Surrogate-model predictions

Task: estimate the ML-predicted r²SCAN+rVV10 result for orthorhombic YF$_{3}$ (010) on an orthorhombic CaBr$_{2}$ (010) substrate.
Answer: work of separation 0.58 J m⁻²